Estimates, from a fitted model

Columns: ML-estimated bulk modulus B [gigapascals]; ML-estimated modulus of elasticity [GPa]; ML-estimated formation enthalpy [eV/at.]; ML-estimated thermal conductivity [W/m·K]; ML-estimated Debye temperature [K]
Ag17In54 | 49.2 26.3 -0.04 54 135
NiNb2 (Pa-3, #205) | 208 202 -0.15 13.5 361
Zn2Si (Fm-3m) | 77 121 -0.05 12.2 404
Ho2Hf4Cd3C7N12 | 93 101 -0.74 2.63 306
RbTlO2 | 85 85 -1.2 2.34 256
CaNiBAs2H3O10 | 82 106 -1.8 2.01 491
TaMnAlC | 182 257 -0.37 19.4 466
Ag3Ni2Ti4 | 133 136 -0.18 18.7 316
Pd2N2O | 106 99 0.06 15.4 298
NH7ZnF4O5 | 21.9 27.3 -1.2 1.16 316
Hf3TaBa8 | 15.6 21.3 0.09 1.73 106
Pd0.1Ru0.9 | 298 429 0.02 74 500
CdSnN2 | 125 143 0.06 29.4 363
Sm5S2 (C2/c) | 61 76 -1.3 4.80 223
Mn2Ga2Ge2O9 | 146 158 -2.1 4.14 499
Tm2Pb2O7 (Fd-3m, #227) | 167 191 -2.4 1.49 368